Task: estimate the ML-DFT-r2SCAN result for Ir<sub>2</sub>Bi<sub>3</sub>Ag<sub>2</sub>Li<sub>3</sub>F<sub>20</sub> [P4/mmm, No. 123].
Answer: mean electron mass 1.46 electron masses

Task: estimate the ML-r2SCAN+rVV10 result for K3RbW8O26 [P-3].
Answer: mean electron mass 1.96 electron masses

Task: estimate the ML-r2SCAN+rVV10 result for GaRbCl<sub>3</sub> [P2<sub>1</sub>/c, No. 14].
Answer: mean electron mass 2.73 electron masses

Q: What does ML-DFT-r2SCAN give for CrZnKS<sub>3</sub> [Cmcm, No. 63]?
A: The mean electron mass is 1.60 electron masses.

Task: estimate the ML-DFT-r2SCAN result for GdKO<sub>2</sub> [Fd-3m, No. 227].
Answer: mean electron mass 0.76 electron masses

Task: estimate the ML-DFT-r2SCAN result for Sn<sub>3</sub>La<sub>2</sub>C<sub>3</sub>O<sub>15</sub> [I-4m2, No. 119].
Answer: mean electron mass 0.59 electron masses

Task: estimate the ML-r2SCAN+rVV10 result for MnICl<sub>6</sub> [P-1, No. 2].
Answer: mean electron mass 1.80 electron masses

Task: estimate the ML-r2SCAN+rVV10 result for Ca6SbPN2 [Pn-3].
Answer: mean electron mass 0.43 electron masses

Task: estimate the ML-DFT-r2SCAN result for K2SrZn6O2(AsO4)4 [C2].
Answer: mean electron mass 0.43 electron masses

Q: What does ML-r2SCAN+rVV10 give for Ga<sub>2</sub>PbCl<sub>4</sub> [C2/m, No. 12]?
A: The mean electron mass is 0.56 electron masses.

Task: estimate the ML-r2SCAN+rVV10 result for LaSbO<sub>3</sub> [R-3, No. 148].
Answer: mean electron mass 1.26 electron masses

Q: What does ML-r2SCAN+rVV10 give for Cr<sub>2</sub>CuS<sub>3</sub>Br [P-1, No. 2]?
A: The mean electron mass is 1.37 electron masses.